Predictions of a model fitted to DFT for materials that may not exist:

When monoclinic Y$_4$Gd$_2$In$_5$ (P2/m) is calculated with ML-DFT (r2SCAN), the Im ε$_{inter}$ at ħω = 1.25 eV is 24.4.

We ran ML-DFT (r2SCAN) on tetragonal Ti$_3$Ni$_4$Zr (P4/mmm) and found that its Im ε$_{inter}$ at ħω = 1.25 eV is 18.3.

We ran ML-DFT (r2SCAN) on monoclinic Mg$_8$MnGeIr$_6$ (C2) and found that its Im ε$_{inter}$ at ħω = 1.25 eV is 32.0.

We ran ML-DFT (r2SCAN) on orthorhombic SrMg$_5$Au$_2$ (Immm) and found that its Im ε$_{inter}$ at ħω = 1.25 eV is 20.9.